Machine-learned estimates follow: all values approximate what the named method would give, and none is a calculation or measurement. Some random noise has been added.

In this work, the relaxed adhesion energy (work per area to split the interface, minimized over which surface keeps the impurity) for the interface between CuZn(110) and C40-type TaSi2(11-21) containing H at an areal density of 13.0 nm^-2 (remark: this method has passed no lab check, and failed one on pairs that react) at the ML-predicted r2SCAN+rVV10 level is 1.3 J/m².
In the ML-predicted HSE06 description of the first-neighbour pair formed by interstitial Fe and Sr substituting for Si in SiGe, ordered as zinc blende (the real alloy is random), the pair binding energy (neutral charge states, negative if unbound) is 2.3 eV.
Based on ML-predicted HSE06, the pairwise binding energy for Te at a site normally held by Sb and one Li atom in an interstitial position on neighbouring sites in zinc-blende GaSb (remark: all defects neutral) is estimated at 0.5 eV.
The ML-predicted r2SCAN result for the interfacial work of separation (both surfaces relaxed, impurity retained by the one that binds it more strongly) of a layer of Cr(110) on a substrate of VSi-ended A15-type V3Si(001) with 3.8e14 S atoms per square centimetre sandwiched between them (remark: not checked against measurements) is 3.2 J/m2.
Here the neutral-pair binding energy for a pair of adjacent defects in Al2O3 (R-3c) comprising B on the Al sublattice and F substituting for O is given by ML-predicted HSE06 as about 2.0 eV.
If you need the pair binding energy for the 1NN complex of Ca substituting for Si with O at an interstitial site in SiGe, ordered as zinc blende (the real alloy is random) (remark: all defects neutral), ML-predicted HSE06 gives 1.7 eV.
For the pair binding energy (energy of the isolated neutral defects minus that of the neutral pair) of the F-on-Si substitution and the Fe interstitial on neighbouring sites in SiGe (F-43m), ML-predicted HSE06 yields about 2.06 eV.
When a pair of adjacent defects in SiGe, ordered as zinc blende (the real alloy is random) comprising Mn occupying one Si site and Br occupying one Ge site is treated with ML-predicted HSE06, the binding energy (neutral pair relative to its separate neutral parts, positive if bound) is 2.4 eV.
In the case of a defect pair in AlN (P63mc) with Se on the N sublattice next to interstitial Au, the pair binding energy (energy of the isolated neutral defects minus that of the neutral pair) from ML-predicted HSE06 is about 2.6 eV.
For reference, the ML-predicted r2SCAN relaxed work of separation for the RuAl(110)/Sr-ended orthorhombic perovskite-type SrHfO3(101) junction incorporating Cl at 10.5 atoms per nm² (remark: not checked against measurements) is about 0.5 J/m2.
Estimated neutral-state binding energy for a single vanadium adatom and a single O atom replacing Se side by side in monolayer WSe2 (ML-predicted HSE06): 0.0 eV.
Estimated relaxed work of separation (impurity left on the energetically preferred surface) for Ta-ended TaN(10-11) (tungsten carbide structure) covered first with 0.62 ML of C and then with CoAl(110) (remark: not checked against measurements) (ML-predicted r2SCAN): about 3.49 J/m2.
Our ML-predicted HSE06 estimate of the defect-defect binding energy for one W atom in an interstitial position adjacent to the Mn interstitial in bixbyite In2O3 (remark: all defects neutral) is about 1.74 eV.
The short answer is that the ML-predicted r2SCAN best-site segregation energy (interface minus semiconductor interior) for Zn occupying one Si site in the interfacial region of Nb5Si3 (relaxed from COD 1528784)/SiGe(001) (remark: an idealized interface) is about -1.1 eV.
